SrNb2N4 (Ama2) by ML-r²SCAN => isotopically pure average lattice thermal conductivity at 300 K (r2SCAN, BTE) 6 W/(m K)
NaSrGeRuO₆ (P4/nmm), temperature: 300 by ML-r²SCAN => isotopically pure average lattice thermal conductivity at 300 K (r2SCAN, BTE) 6 W/(m K)
Ca₂BiScO₆ (P2₁/c), absolute temperature 300 K by ML-r²SCAN => lattice thermal conductivity κ_l in the absence of isotopic disorder 4 W/(m K)
Cs₆CaS₄ (P6₃mc), absolute temperature 300 K by ML-r²SCAN+rVV10 => lattice thermal conductivity κ_l in the absence of isotopic disorder 0.6 W/(m K)
Mg₂ZnP₂ (Ibca) by ML-r²SCAN+rVV10 => isotopically pure average lattice thermal conductivity at 300 K (r2SCAN, BTE) 2.7 W/(m K)
stannous oxide (SnO) (Pnma), temperature: 300 by ML-r²SCAN+rVV10 => isotopically pure average lattice thermal conductivity at 300 K (r2SCAN, BTE) 8 W/(m K)
RbGaSi₇Se₁₂ (P1), temperature: 300 by ML-r²SCAN => isotopically pure average lattice thermal conductivity at 300 K (r2SCAN, BTE) 0.3 W/(m K)
GdScAl₂O₆ (Pmc2₁), absolute temperature 300 K by ML-r²SCAN => lattice thermal conductivity κ_l in the absence of isotopic disorder 8 W/(m K)
Si₃Sn₂Te₆Se₄ (P6₃cm), absolute temperature 300 K by ML-r²SCAN => lattice thermal conductivity κ_l in the absence of isotopic disorder 1.0 W/(m K)
Cd₂SnSiP₄ (I4̄), temperature: 300 by ML-r²SCAN => isotopically pure average lattice thermal conductivity at 300 K (r2SCAN, BTE) 13 W/(m K)
Zn₂Si₂As₃P (C2) by ML-r²SCAN+rVV10 => isotopically pure average lattice thermal conductivity at 300 K (r2SCAN, BTE) 22 W/(m K)
VO2 (Pnma), at 300 K by ML-r²SCAN+rVV10 => lattice thermal conductivity κ_l in the absence of isotopic disorder 10 W/(m K)
BaNd₂CaO₅ (I4/mcm), absolute temperature 300 K by ML-r²SCAN => lattice thermal conductivity κ_l in the absence of isotopic disorder 2.4 W/(m K)
Rb₃GaSe₃ (C2/m), absolute temperature 300 K by ML-r²SCAN+rVV10 => lattice thermal conductivity κ_l in the absence of isotopic disorder 0.5 W/(m K)
V₅Cu₁₆O₂₈ (Pbam), absolute temperature 300 K by ML-r²SCAN => lattice thermal conductivity κ_l in the absence of isotopic disorder 2.9 W/(m K)
GaSnMoO₆ (P4₂nm), absolute temperature 300 K by ML-r²SCAN+U => lattice thermal conductivity κ_l in the absence of isotopic disorder 14 W/(m K)